ML-r²SCAN predicts that V5Se4S4 (space group Pnma) has a phonon contribution to the Helmholtz free energy (T = 200 K) of 23.6 meV per atom.
ML-r²SCAN+U gives the magnesium zinc vanadium oxide Mg14ZnVO16 (space group P4/mmm) a phonon contribution to the Helmholtz free energy (T = 200 K) of 67.4 meV per atom.